Machine-learning estimates, not calculations

surrogate HSE06 predicts that interstitial Cl next to interstitial Cu in diamond cubic Si (Fd-3m) has a binding energy (positive if they attract) (Cl_i(0) + Cu_i(0) → Cl_i–Cu_i(0)) of 0.88 eV. ML-predicted HSE06 gives Li_Al–Cᵢ in wurtzite aluminum nitride (P6₃mc, hexagonal) a binding energy (positive if they attract) (Li_Al(-2) + C_i(-2) → Li_Al–C_i(-4)) of -1.44 eV. ML-estimated HSE06 gives Al_C–Nb_C in cubic C (carbon) (Fd3̄m, cubic) a binding energy (positive if they attract) (Al_C(-1) + Nb_C(+1) → Al_C–Nb_C(0)) of 0.93 eV. surrogate HSE06 predicts that Zr_Sc–Cᵢ in cubic scandium(III) oxide has a binding energy (positive if they attract) (Fermi level at mid-gap) of -0.05 eV. estimated HSE06 predicts that Be on Al's site next to La on Al's site in alpha-Al2O3 (R-3c) has a binding energy (positive if they attract) (Be_Al(-1) + La_Al(0) → Be_Al–La_Al(-1)) of 0.38 eV. surrogate HSE06 gives Cl_N–Liᵢ in hexagonal gallium(III) nitride a binding energy (positive if they attract) (Fermi level at mid-gap) of -0.85 eV. estimated HSE06 predicts that S_O–Oᵢ in baddeleyite (zirconium oxide) has a binding energy (positive if they attract) (between neutral defects) of 1.53 eV. ML-predicted HSE06 gives V_Ga–Cᵢ in monoclinic gallia a binding energy (positive if they attract) (Fermi level at the conduction band's bottom) of 2.08 eV. ML-predicted HSE06 gives Ge_Sn–Cuᵢ in rutile stannic oxide (P4₂/mnm, tetragonal) a binding energy (positive if they attract) (Ge_Sn(+1) + Cu_i(+2) → Ge_Sn–Cu_i(+3)) of 0.18 eV. estimated HSE06 predicts that As_Ge–Coᵢ in diamond-cubic germanium (Fd3̄m, cubic) has a binding energy (positive if they attract) (between neutral defects) of -0.08 eV. estimated HSE06 gives N_O–W_La in hexagonal lanthanum(III) oxide a binding energy (positive if they attract) (N_O(-1) + W_La(-1) → N_O–W_La(-2)) of 0.69 eV. surrogate HSE06 gives Ga on Ge's site next to Ga on Ge's site in rutile GeO2 (P42/mnm) a binding energy (positive if they attract) (Fermi level at the valence band's top) of 0.65 eV. ML-predicted HSE06 predicts that Ti_In–Niᵢ in CuAu-I ordered In₀.₅Ga₀.₅As (P4̄m2, tetragonal) (an ordered alloy) has a binding energy (positive if they attract) (Fermi level at the conduction band's bottom) of 0.12 eV. surrogate HSE06 predicts that P at the Si position complexed with an interstitial vanadium atom in alpha-quartz silicon dioxide (P3₂21, trigonal) has a binding energy (positive if they attract) (P_Si(0) + vanadium_i(0) → P_Si–vanadium_i(0)) of 2.54 eV. estimated HSE06 gives Au_Si–Y_Si in 4H-silicon carbide a binding energy (positive if they attract) (between neutral defects) of 0.58 eV. ML-predicted HSE06 predicts that Ca_Si–Si_Zr in tetragonal ZrSiO₄ (zirconium orthosilicate) (I4₁/amd, tetragonal) has a binding energy (positive if they attract) (between neutral defects) of 1.68 eV. ML-estimated HSE06 gives La_Hf–Zr_Si in hafnon (hafnium orthosilicate) a binding energy (positive if they attract) (La_Hf(-1) + Zr_Si(-1) → La_Hf–Zr_Si(-2)) of -0.11 eV. surrogate HSE06 predicts that C_N–C_N in β-silicon nitride has a binding energy (positive if they attract) (between neutral defects) of 0.83 eV. ML-HSE06 gives Te_O–Fᵢ in monoclinic hafnium dioxide (P2₁/c, monoclinic) a binding energy (positive if they attract) (Fermi level at the conduction band's bottom) of 0.6 eV. surrogate HSE06 gives Si_Hf–Zn_Hf in monoclinic ordered Hf₀.₅Zr₀.₅O₂ (Pc, monoclinic) (an ordered alloy) a binding energy (positive if they attract) (Si_Hf(-2) + Zn_Hf(-2) → Si_Hf–Zn_Hf(-4)) of -0.01 eV. ML-HSE06 gives Al_B–Kᵢ in hexagonal boron nitride a binding energy (positive if they attract) (between neutral defects) of 1.91 eV. estimated HSE06 gives Re on Ti's site next to interstitial vanadium (V, which isn't a vacancy) in rutile TiO2 (P42/mnm) a binding energy (positive if they attract) (Re_Ti(+1) + vanadium_i(+2) → Re_Ti–vanadium_i(+3)) of 0.26 eV. ML-predicted HSE06 gives Be_In–S_P in zinc-blende indium(III) phosphide (F4̄3m, cubic) a binding energy (positive if they attract) (Be_In(-1) + S_P(+1) → Be_In–S_P(0)) of 0.43 eV. surrogate HSE06 predicts that C_As–Na_Al in cubic aluminum arsenide has a binding energy (positive if they attract) (C_As(-1) + Na_Al(0) + h⁺ → C_As–Na_Al(0)) of 0.5 eV.